Approximate values: calculated results with some random noise added.

Result for copper(110)/1L tungsten diselenide, approximate r2SCAN+rVV10 level, Wad (unrelaxed): about 0.9 J/m^2.
Note that the approximate r2SCAN+rVV10 Wad (unrelaxed) for ruthenium(11-20)/1L titanium trisulfide (remark: the sheet didn't stay whole) is about 4.99 J/m^2.
Next is titanium(10-10)/1L tin disulfide (remark: the sheet didn't stay whole), where approximate r2SCAN+rVV10 puts the Wad (unrelaxed) at 9.72 J/m^2.
Within the approximate r2SCAN approximation, the W_sep (unrelaxed) for CuZr on top of a-HfO2 (remark: a learned potential made the glass) takes the value 3.66 J/m^2.
